Learned estimates of DFT results for known or invented materials

[ML-r2SCAN+U] Cd1 Fe4 Ni1 O8 [C2/m]: hole effective mass = 2.0 m_e
[ML-r2SCAN+rVV10] Ba1 S2 Sn1 [Pnma]: hole effective mass = 0.9 m_e
[an ML model of a calculation of effective masses (r2SCAN on HSE06's structure, without spin-orbit coupling)] C4H4O3N2 [P-1]: average hole effective mass = 6 m_e
[ML-r2SCAN+rVV10] Br6 Ca1 Rb1 Sc1 [C2]: hole effective mass = 6 m_e
[ML-HSE06 with spin-orbit coupling where it matters, averaged at 300 K, over all directions] Al2 Hg5 Te8 [I-4m2]: HSE06 mean hole effective mass mh* = 0.5 m_e
[ML-r2SCAN+rVV10] ordered K0.5Li0.5Ge2Br5 [Pnma]: hole effective mass = 2.4 m_e
[ML-r²SCAN] Ce1 O6 Pt1 Ra2 [Fm-3m]: hole effective mass = 2.3 m_e
[ML-r²SCAN] Ba4 Ir2 O12 Sn1 [Pm]: hole effective mass = 7 m_e
[ML-r2SCAN+rVV10] C10H6B2N4F4 [P21/c]: hole effective mass = 4 m_e
[ML-r²SCAN] La1 N1 O2 Si1 [C2/c]: hole effective mass = 2.5 m_e
[ML-r2SCAN+rVV10] Ag1 Cs1 Mg1 Te2 [I-4m2]: hole effective mass = 0.8 m_e
[ML-r2SCAN+rVV10] Na2CuSe2 [Ibam]: hole effective mass = 1.5 m_e
[ML-r2SCAN+U] RbNi(WO4)2 [P-3]: hole effective mass = 4 m_e
[ML-r2SCAN+U] O14 Sn5 Zr5 [P1]: hole effective mass = 1.1 m_e
[ML-r²SCAN] SmCd3In3Ga3P9 [P63/mmc]: hole effective mass = 0.5 m_e
[ML-r2SCAN+rVV10] Br6 Cs2 Zr1 [Fm-3m]: hole effective mass = 1.7 m_e
[ML-r²SCAN] Ga1 O4 V1 [C2/m]: hole effective mass = 4 m_e
[ML-r2SCAN+rVV10] Na2Gd2TeS3 [P3m1]: hole effective mass = 0.8 m_e
[ML-r2SCAN+rVV10] Bi1 N1 Ra3 [P63/mmc]: hole effective mass = 0.4 m_e
[ML-r²SCAN] Cu3 O9 Ra2 S3 Sb3 Ti2 [Pbcm]: hole effective mass = 2.2 m_e
[ML-r2SCAN+rVV10] Ge1 P1 Rb1 [Cm]: hole effective mass = 1.7 m_e
[ML-r2SCAN+rVV10] Mo1 Se3 Ta1 Te4 Zn3 [C2/m]: hole effective mass = 1.1 m_e
[ML-r2SCAN+rVV10] CsH2S3 [P1]: hole effective mass = 3.2 m_e
[ML-r2SCAN+rVV10] C17H20ClN [P21]: hole effective mass = 10 m_e